Estimated by a model fitted to DFT

film of orthorhombic Ir2Si (100) on cubic PrPt2 (100)
functional: ML-r2SCAN+rVV10
W_sep: 4.18 J/m^2

film of hexagonal RhTe (10-10) on orthorhombic InGaN2 (100) [wurtzite (11-20)]
functional: ML-r2SCAN+rVV10
remark: this method failed a lab check: work of separation
W_sep: 0.65 J/m^2

film of hexagonal GaN (10-10) on orthorhombic Cu2MgSiSe4 (110)
functional: ML-r2SCAN+rVV10
W_sep: 0.74 J/m^2

film of cubic SrTl (110) on cubic SrPd2 (110)
functional: ML-r2SCAN+rVV10
W_sep: 1.97 J/m^2

film of orthorhombic ScSi (010) on cubic VIr3 (100)
functional: ML-r2SCAN+rVV10
W_sep: 4.78 J/m^2

I4/mmm Hf3Te2(001) on R-3m Bi2Te2Se(0001)
functional: ML-r2SCAN+rVV10
remark: this method failed a lab check: work of separation
W_sep: 0.32 J/m^2

film of TaN (10-10) [P-6m2] on cubic YPd3 (100)
functional: ML-r2SCAN+rVV10
W_sep: 2.84 J/m^2

film of cubic Ti3AlC (110) on monoclinic TaSe3 (001)
functional: ML-r2SCAN+rVV10
W_sep: 3.5 J/m^2

film of rhombohedral LiRhO2 (10-14) on hexagonal CdSe (10-10)
functional: ML-r2SCAN+rVV10
W_sep: 0.77 J/m^2

film of cubic GdSb (100) on cubic ZnTe (100)
functional: ML-r2SCAN+rVV10
remark: this method failed a lab check: work of separation
W_sep: 0.99 J/m^2

GeO2 (0001) (quartz structure)/Cu (001) interface
functional: ML-r2SCAN+rVV10
remark: this method failed a lab check: a work of adhesion's change between two substrates
W_sep: 0.53 J/m^2

film of orthorhombic Nb2B3 (010) on tetragonal IrO2 (100)
functional: ML-r2SCAN+rVV10
W_sep: 5.02 J/m^2

film of rhombohedral Pd20Te7 (11-20) on orthorhombic Al2TiO5 (011)
functional: ML-r2SCAN+rVV10
remark: this method failed a lab check: work of separation
W_sep: 0.54 J/m^2

film of orthorhombic ZrGe (001) on orthorhombic RbO (001)
functional: ML-r2SCAN+rVV10
remark: this method failed a lab check: work of separation
W_sep: 0.33 J/m^2

film of tetragonal ZrAl3 (001) on TiSi2 (111) [Fddd]
functional: ML-r2SCAN+rVV10
W_sep: 2.39 J/m^2

Fd-3m YPt2(110) on P-4m2 CdZnTe2(100) [zincblende (110)]
functional: ML-r2SCAN+rVV10
remark: this method failed a lab check: work of separation
W_sep: 1.29 J/m^2

HfSi2 (111) (C49 structure)/Zn (0001) interface
functional: ML-r2SCAN+rVV10
remark: this method has passed no lab check, and failed one on pairs that react
W_sep: 1.55 J/m^2

R-3m Ba2NF(10-14) on F-43m BN(100)
functional: ML-r2SCAN+rVV10
W_sep: 2.27 J/m^2

film of monoclinic Nb6C5 (11-1) on hexagonal Ti (10-10)
functional: ML-r2SCAN+rVV10
W_sep: 5.31 J/m^2

film of hexagonal ZnO (10-10) on monoclinic V2O5 (001)
functional: ML-r2SCAN+rVV10
W_sep: 0.38 J/m^2

film of hexagonal Ti3Al (0001) on cubic Na2O (111)
functional: ML-r2SCAN+rVV10
remark: this method failed a lab check: work of separation
W_sep: 0.55 J/m^2

film of tetragonal HfSiO4 (100) on monoclinic Ag2SiS3 (10-1)
functional: ML-r2SCAN+rVV10
W_sep: 0.32 J/m^2

film of orthorhombic CuSe2 (010) on cubic KCl (100)
functional: ML-r2SCAN+rVV10
remark: this method failed a lab check: work of separation
W_sep: 0.22 J/m^2

film of orthorhombic Ru5Si3 (100) on orthorhombic MoP2 (010)
functional: ML-r2SCAN+rVV10
W_sep: 3.39 J/m^2

film of cubic KZnF3 (110) on SiO2 (100) [I-42d]
functional: ML-r2SCAN+rVV10
W_sep: 2.06 J/m^2

film of tetragonal Cu2WS4 (001) on cubic GeTe (100)
functional: ML-r2SCAN+rVV10
W_sep: 0.26 J/m^2

film of hexagonal Sr (0001) on trigonal Zr5Te6 (11-20)
functional: ML-r2SCAN+rVV10
W_sep: 1.44 J/m^2

Mo2B (101) (CuAl2 structure)/NiAl (110) interface
functional: ML-r2SCAN+rVV10
remark: this method has passed no lab check, and failed one on pairs that react
W_sep: 3.67 J/m^2

Pm-3m YPt3(100) on P213 FeSi(110)
functional: ML-r2SCAN+rVV10
remark: this method failed a lab check: work of separation
W_sep: 4.36 J/m^2

film of rhombohedral PdCoO2 (0001) on hexagonal WC (10-10)
functional: ML-r2SCAN+rVV10
W_sep: 5.11 J/m^2

film of cubic NiMnSb (111) on orthorhombic NiB (010)
functional: ML-r2SCAN+rVV10
W_sep: 3.08 J/m^2

film of W (100) [Im-3m] on cubic PdSb2 (100)
functional: ML-r2SCAN+rVV10
W_sep: 3.13 J/m^2